Approximate values: calculated results with some random noise added.

If you need the segregation energy E_seg from the GaAs interior for C replacing As or P at the interface of In0.5Ga0.5P grown on GaAs(001) (1.56×10¹⁴/cm²), approximate HSE06 gives about -0.1 eV.
Property: segregation energy E_seg from the Si0.5Ge0.5 interior; system: a substitutional Mg impurity (Ge or Si site) at the Si0.5Ge0.5-on-Si(001) interface (1.69×10¹⁴/cm²) (remark: the alloy is an ordered stand-in); approximate HSE06 value: 0.09 eV.
The approximate HSE06 data give the solute segregation energy ΔE_seg referenced to a bulk-like site in Ge for In in place of Ge or Si at the interface of Ge on Si(110) (1.59×10¹⁴ per cm²) as about 0.05 eV.
Turning to GaAs on Ge(110) with Zn incorporated on Ge sites at the interface (1.46×10¹⁴/cm²), the approximate r2SCAN solute segregation energy ΔE_seg referenced to a bulk-like site in Ge amounts to -0.2 eV.
[approximate r2SCAN] The segregation energy E_seg from the Si0.5Ge0.5 interior for a substitutional Se impurity (Ge or Si site) at the Si0.5Ge0.5-on-Si(111) interface (1.95×10¹⁴/cm²) (remark: the alloy is an ordered stand-in) is -0.01 eV.
The approximate r2SCAN value of the segregation energy E_seg from the In0.5Ga0.5P interior for bismuth substituted for phosphorus at the interface of In0.5Al0.5P grown on In0.5Ga0.5P(001) (0.78×10¹⁴/cm²) is 0.0 eV.
For Cd replacing Al or Ga at the interface of Al0.5Ga0.5As grown on GaAs(001) (1.56×10¹⁴/cm²), the approximate r2SCAN segregation energy E_seg from the Al0.5Ga0.5As interior is -0.03 eV.
Using approximate r2SCAN, we find that the solute segregation energy ΔE_seg referenced to a bulk-like site in Ge for GaAs on Ge(001) with N incorporated on Ge sites at the interface (1.55×10¹⁴/cm²) is -0.4 eV.
When Fe in place of Al or Ga at the interface of Al0.25Ga0.75As on GaAs(001) (1.56×10¹⁴ per cm²) is treated with approximate r2SCAN, the segregation energy E_seg from the Al0.25Ga0.75As interior is about -0.01 eV.
The short answer is that the approximate HSE06 segregation energy E_seg from the GaAs interior for Sn replacing Ga or In at the interface of In0.5Ga0.5P grown on GaAs(001) (1.56×10¹⁴/cm²) is -0.05 eV.
